ML estimates for possibly hypothetical materials (not simulated directly).

We ran ML-DFT-r2SCAN on tetragonal ScLa2Ga (No. 123) and found that its interband part of Im ε(ω) at a photon energy of 2 eV is 22.